Estimates, from a fitted model

For each compound: ML-estimated lattice constant c [Angstrom]; ML-estimated thermal conductivity [W/m·K]; ML-estimated average atomic volume [Å³]
Sc2Ti (I4/mcm, #140) = 8.34 11.7 22.3
La2YInO6 (R-3) = 12.76 3.11 15.04
Y2Ge3N6 (R-3c, #167) = 12.81 8.1 13.37
TbGaIn (I4/mmm, #139) = 5.75 16.1 23.2
Gd2CCl2O3 (P4/mbm, #127) = 7.24 2.37 16.25
Rh6ZnSi6 (P6/mmm, #191) = 5.90 21.2 13.58
SePt2As2 (I4/mmm, #139) = 12.25 10.5 18.62
BaLaGaMn0.03Pd0.97O5.49 (P4/mmm, #123) = 9.07 3.26 13.39
Ho2IrNi2 (I4/mmm) = 8.40 15.3 17.62
ScGa8Rh4 (I4/mmm, #139) = 7.56 14.7 15.16
ThCr2Si2-type Co2SmSi2 = 9.89 32.7 15.22
Al0.5Si2.5Sm2N0.79O6.21 (P-421m, #113) = 5.95 2.56 13.33
LaTlMo (P-62m) = 5.09 1.73 24.8
B2ClO4F (P32, #145) = 8.33 3.11 12.51
DyRbSe2 (R-3m, #166) = 24.61 2.19 30.2
V2Al3YH6O14 (R-3m, #166) = 13.55 3.09 9.65
Ir3Sn7Ho (R-3c, #167) = 13.26 3.57 21.4
Ge0.9977Bi0.0023O2 (I41/amd) = 6.84 29.4 10.47
Al4Ho (P4/mbm, #127) = 6.58 28.0 19.16
Ti1.6Fe0.4O3 (R-3, #148) = 11.60 3.02 10.73
SnAlSrH (P3m1, #156) = 4.800 3.83 22.5
Ag3LiSe2 (P-3m1, #164) = 5.89 0.444 20.2
BiCu5Eu (R-3m, #166) = 12.79 20.2 16.93
NiTi2CaO6 (R-3, #148) = 14.35 3.23 10.95
LiNb0.2Ta0.8O3 (R3) = 14.00 3.35 10.58
CoGa4LuSi2 (R-3m, #166) = 22.91 22.8 16.75
WNdN3 (R3c, #161) = 12.44 6.2 12.67
Al4PdSmGe2 (R-3m, #166) = 31.99 17.6 19.52
Ta2Sr5I2O9 (P63/mmc, #194) = 13.31 1.63 18.65
Zn2Er3Sb3O14 (R-3m) = 13.73 2.33 11.97
Cr3AsO (I4/mcm, #140) = 8.05 7.2 12.47
Co3Sn1.21In0.79S2 (R-3m) = 14.05 2.56 15.75